| formula | space group | method | hole polaron mass [m_e] |
|---|---|---|---|
| Y4N2Se2S | P-1, #2 | ML-r2SCAN | 1.03 |
| Sr4TeSe2S | Imma | ML-r²SCAN+rVV10 and r²SCAN | 0.90 |